Estimates, from a fitted model

ML-estimated Debye temperature Θ_D [kelvin]
Mg0.4Zn0.6Ni1.86As2 (I4/mmm) = 286
Zr1.9Nd2Sn0.1O7 = 508
Mg0.09Mn0.91Cr2O4 (Fd-3m) = 567
CaVCo2Sb2 = 287
TiMgSn2Ni2 = 338
Pd2.672Au0.48Sn0.6784Al0.1696 = 249
Sr2CaO4 = 409
Cu4LuCr = 282
YAl4IrH2 = 439
CeRh4Ge12 = 306
SrCo2Sb2 (I4/mmm) = 221
C3Au = 273
Ca12MgH4C18 = 458
Sn2As = 220
Ca3S2MoO10 = 379
Au0.22Ni0.78C2 = 482
CaPtSn3 = 195
NaIn2AgSe4 = 168
La2Cu3Ge6O18 = 396
Ta3Ge4Pd4 (Immm) = 261
Pt4Mn2O = 271
Sn0.13Ge0.87Se (Pnma) = 210
HfWZr (Im-3m) = 208
SrRu2Si2 = 338
Ba2Ge3Pd = 223
EuRhGa = 209
Ta0.05Hf0.95 = 219
NaBi2 = 123
Sc4GaSiPd = 355
SrSb2Pt = 219
Br2O3 = 188
LuNi0.612Co0.068Si3.13 (Cmmm) = 472